Estimates for ideal, clean interfaces

ML-estimated r2SCAN+rVV10 predicts that C2/m TaTe2(20-1) on P63/mmc Ti2AlC(0001) has a work per unit area to separate the interface into two free surfaces of 2.27 J/m^2. ML-estimated r2SCAN+rVV10 gives Pa-3 ZnSe2(100) on P4/nmm LaOBr(001) a work per unit area to separate the interface into two free surfaces of 0.25 J/m^2. ML-estimated r2SCAN+rVV10 predicts that Fm-3m NdN(100) on I41/amd CaCrO4(110) has a work per unit area to separate the interface into two free surfaces of 1.17 J/m^2.